Approximate values: calculated results with some random noise added.

In the approximate r²SCAN description of the (110) twist grain boundary (Σ = 3) of Cu containing substitutional solutes, C on the spacious site and S on the confined site, the segregation energy per defect is about -0.76 eV.
Approximate r2SCAN (Ansatz, on a learned potential's structure, coarse mesh) | the Ru (10-11) GB with interstitial C (site 3, 2× supercell) | segregation energy per defect | -0.5 eV
[approximate r²SCAN] The segregation energy per defect for a Σ9(114) GB in tungsten containing a monovacancy at the large-volume site is -3.77 eV.
At the approximate r2SCAN (VASP, on a learned potential's structure, mesh ang: 32) level, the segregation energy per defect for a Σ19(116) grain boundary in Ir (second configuration) with a vacancy at the tight site is about -1.43 eV.
